Machine-learning estimates, not calculations

{"compound": "θ-Al2O3", "system": "substitutional Cd on the Al site directly beside the F interstitial", "method": "ML-estimated HSE06", "remark": "shallow levels aren't counted", "-1/-2 thermodynamic level (from VBM) [eV]": 2.14}
{"compound": "monoclinic ZrO2", "system": "Li replacing a Zr atom beside C in place of one O atom", "method": "ML-predicted HSE06", "remark": "shallow levels aren't counted", "-2/-3 thermodynamic level (from VBM) [eV]": 3.98}
{"compound": "wurtzite GaN", "system": "first-neighbour pair formed by the C-on-N substitution and a single Ga atom replacing N", "method": "ML-estimated HSE06", "remark": "shallow levels aren't counted", "ε(0/-1) − E_V [eV]": 2.34}
{"compound": "zinc-blende InP", "system": "extra F atom between lattice sites adjacent to the P vacancy", "method": "ML-HSE06", "remark": "shallow levels aren't counted", "E(+2/0) − E_VBM [eV]": 0.43}